{"formula": "InGaAs2 (110) covered by La", "xc": "ML-r2SCAN", "interface energy [J/m²]": -3.81}
{"formula": "3C-SiC (001) covered by NbPd3", "xc": "ML-r2SCAN", "interface energy [J/m²]": 1.23}
{"formula": "GaN (10-10) covered by Lu5Si3", "xc": "ML-r2SCAN", "interface energy [J/m²]": -0.14}
{"formula": "β-Ga2O3 (001) covered by CuGa2", "xc": "ML-r2SCAN", "interface energy [J/m²]": 1.14}
{"formula": "diamond (001) covered by Ti5Si3", "xc": "ML-r2SCAN", "interface energy [J/m²]": 3.49}
{"formula": "CdS (0001) covered by NiSi", "xc": "ML-r2SCAN", "interface energy [J/m²]": 1.34}
{"formula": "3C-SiC (001) covered by VSn2", "xc": "ML-r2SCAN", "interface energy [J/m²]": 2.00}
{"formula": "β-Ga2O3 (-201) covered by MoN", "xc": "ML-r2SCAN", "interface energy [J/m²]": -2.30}
{"formula": "GaP (110) covered by V2AlC", "xc": "ML-r2SCAN", "interface energy [J/m²]": 0.59}
{"formula": "Si (001) covered by YSe, with Pd segregated at the interface", "xc": "ML-r2SCAN", "interface energy [J/m²]": 0.12}
{"formula": "diamond (111) covered by Mo2S3", "xc": "ML-r2SCAN", "interface energy [J/m²]": 3.47}
{"formula": "c-BN (110) covered by AuIn2", "xc": "ML-r2SCAN", "interface energy [J/m²]": 3.63}
{"formula": "PtSb on SiGe(110)", "xc": "ML-r2SCAN", "interface energy [J/m²]": 0.17}
{"formula": "Ga2AsSb (001) covered by Hf5Si3", "xc": "ML-r2SCAN", "interface energy [J/m²]": 0.42}
{"formula": "ZnO (10-10) covered by Co", "xc": "ML-r2SCAN", "interface energy [J/m²]": 2.46}
{"formula": "MoRh3 on diamond(001)", "xc": "ML-r2SCAN", "interface energy [J/m²]": 4.10}
{"formula": "NiAs2 on diamond(111)", "xc": "ML-r2SCAN", "interface energy [J/m²]": 3.55}
{"formula": "O-terminated diamond (001) covered by V", "xc": "ML-r2SCAN", "interface energy [J/m²]": -5.25}
{"formula": "AlGaAs2 (110) covered by Lu3Si5", "xc": "ML-r2SCAN", "interface energy [J/m²]": 0.08}
{"formula": "Si (110) covered by TiH2, with Sc segregated at the interface", "xc": "ML-r2SCAN", "interface energy [J/m²]": 0.37}
{"formula": "c-BN (110) covered by Ni3Si", "xc": "ML-r2SCAN", "interface energy [J/m²]": 3.86}
{"formula": "PtBi on GaP(001)", "xc": "ML-r2SCAN", "interface energy [J/m²]": 0.67}
{"formula": "AlN (000-1) covered by Au", "xc": "ML-r2SCAN", "interface energy [J/m²]": 1.73}
{"formula": "Si (111) covered by Nb3Sb", "xc": "ML-r2SCAN", "interface energy [J/m²]": 0.49}